ordered Sn0.5Si0.5 [I4mm] / ML-r2SCAN meta-GGA / phonon band center: 205 1/cm
Zn4BeTe5 [I-4] / ML-r2SCAN+rVV10 / phonon band center: 159 1/cm